{"compound": "Au2HfO5", "space_group": "P-1, no. 2", "method": "ML-r2SCAN meta-GGA", "effective mass of electrons [m_0]": 1.77}
{"compound": "CsCoMgCl6", "space_group": "Imma, no. 74", "method": "ML-r²SCAN+U", "effective mass of electrons [m_0]": 9.2}
{"compound": "Sc14Pb3Se8S16", "space_group": "Pbca, no. 61", "method": "ML-r²SCAN+rVV10", "effective mass of electrons [m_0]": 1.13}
{"compound": "FrCo(SO4)2", "space_group": "P-1, no. 2", "method": "ML-r2SCAN meta-GGA", "effective mass of electrons [m_0]": 14.5}